Read every value below as a machine-learned estimate of what the stated method would give, not as a calculation or measurement. Some random noise has been added.

Turning to nitrogen incorporated on the selenium sublattice complexed with an interstitial hydrogen atom in 2H-WSe2, the estimated hybrid DFT (HSE06) binding energy E_b (energy released on pairing) for neutral defects amounts to about 2.96 eV.
Evaluating the interfacial dopant segregation energy for RhGe (MnP type) on Ge (100) with a substitutional nitrogen atom at the interface (remark: an idealized interface) with estimated DFT (r2SCAN) gives -1.01 eV.
Next is a complex of one vacancy and three Mg on adjoining lattice sites in diamond cubic Si with interstitial platinum attached, where estimated hybrid DFT (HSE06) puts the interstitial trapping energy (energy before capture minus energy after, neutral charge states throughout) at about 2.82 eV.
Evaluating the complex binding energy for neutral pair from neutral constituents (positive if bound) for B_{Zr}–Zr_{i} in monoclinic ZrO2 with estimated hybrid DFT (HSE06) gives 6.7 eV.
For a system consisting of the complex formed when an interstitial chlorine atom joins the vacancy-centred SbV cluster in silicon-I, the estimated hybrid DFT (HSE06) sequential binding energy (energy with which the preformed neutral cluster holds one further neutral interstitial) is 3.3 eV.
The pair binding energy (energy of the isolated neutral defects minus that of the neutral pair) for a pair of adjacent defects in 1L-MoSe2 comprising an adsorbed sulfur atom and silicon substituting for Se, according to estimated hybrid DFT (HSE06), is 2.23 eV.
For a complex of Na at the La position and Bi at the Al position in rhombohedral perovskite LaAlO₃, the estimated hybrid DFT (HSE06) binding energy of the complex (energy released on pairing) for neutral defects is about 5.1 eV.
Using estimated hybrid DFT (HSE06), we find that the E$_{b}$ (neutral pair from neutral constituents, positive means attraction) for a nearest-neighbor Nb$_{i}$–Zn$_{i}$ pair in alpha-Al$_{2}$O$_{3}$ (R$\bar{3}$c) is -0.6 eV.
Note on tellurium at a site normally held by Se paired with substitutional nitrogen on the Se site at nearest-neighbour distance in 1L-MoSe2 (remark: all defects neutral): pair binding energy with estimated hybrid DFT (HSE06) is 0.8 eV.
This section concerns diamond cubic Si (Fd-3m) containing a single cobalt interstitial attached to a vacancy whose nearest neighbours include three B, whose interstitial trapping energy (energy before capture minus energy after, neutral charge states throughout) in estimated hybrid DFT (HSE06) is 2.5 eV.
Note that the estimated hybrid DFT (HSE06) complex binding energy for neutral defects (isolated defects minus complex) for the complex formed by Li substituting for Ge and Au substituting for Ge in zinc-blende SiGe (compositionally ordered alloy) is 0.43 eV.
